{"compound": "RhAlO4 (rhodium aluminum oxide)", "space_group": "Cmmm, No. 65", "method": "ML-DFT-r2SCAN", "maximum plasma frequency [eV]": 0.87}
{"compound": "Pr2TiGa2 intermetallic", "space_group": "R-3m, No. 166", "method": "ML-DFT-r2SCAN", "cell volume per atom [Å³/atom]": 24.4}
{"compound": "GaAl7N8", "space_group": "Cm", "method": "ML-r2SCAN + SOC", "spin splitting ΔEVB [meV]": 0.07}
{"compound": "Ca4ScAl13Ga2Pt7", "space_group": "Amm2, No. 38", "method": "ML-DFT-r2SCAN", "reflectivity for light of wavelength 633 nm [%]": 56.0}
{"compound": "TiYCu2", "space_group": "P4/mmm", "method": "ML-DFT-r2SCAN", "modulus of elasticity in tension [GPa]": 107}
{"compound": "NiPr2PtO5 (nickel praseodymium platinum oxide)", "space_group": "P4/mbm, No. 127", "system": "T/K = 300", "method": "ML-DFT-r2SCAN", "wavenumber below which vibrational modes carry 90% of the heat current [cm⁻¹]": 218}
{"compound": "SnBi2Po4", "space_group": "R-3m, No. 166", "method": "ML-r2SCAN+rVV10", "cohesive energy with SOC [eV per atom]": 2.14}
{"compound": "Ge/GaP1−xSbx (x = 0.25) heterojunction, (110) orientation, at the in-plane lattice constant of GaAs", "method": "ML-HSE06 + SOC", "predicted bandgap of the first layer [eV]": 0.70}
{"compound": "Zn(H2AsS2)2", "space_group": "Pmma", "method": "ML-r2SCAN+rVV10", "cohesive energy [eV per atom]": 2.94}
{"compound": "melt-quenched amorphous Ge0.17As0.18Se0.4S0.25", "method": "ML-r2SCAN+rVV10", "remark": "a learned potential made the glass", "average coordination number": 2.5}
{"compound": "La3NdHf4O14", "space_group": "R-3m", "method": "ML-DFT-r2SCAN", "remark": "4f levels left out", "predicted smallest direct gap [eV]": 4.59}
{"compound": "Hf2V3Ru intermetallic", "space_group": "P6_3/mmc, No. 194", "system": "neutral v_Ru center, Ru-rich", "method": "ML-DFT-r2SCAN", "change in net magnetisation [Bohr magnetons]": 0.07}
{"compound": "La2Ti3Ge4 (lanthanum titanium germanide)", "space_group": "Cmce, No. 64", "method": "ML-DFT-r2SCAN", "L* value": 74.9}
{"compound": "Nb2AlCr2Pd2W", "space_group": "C2/m, No. 12", "method": "ML-DFT-r2SCAN", "mean imaginary part of the interband dielectric function from 800 to 2500 nm": 46.4}
{"compound": "SrCoP2O7", "space_group": "P2_1/c, No. 14", "method": "ML-r2SCAN+U", "mean sound velocity vm [km s⁻¹]": 3.66}
{"compound": "cubic ThN (100)/trigonal MgO2H2 (0001) Schottky contact", "method": "ML-r2SCAN+rVV10 with HSE06 band edges", "remark": "this method failed a lab check", "p-type barrier height [eV]": 5.25}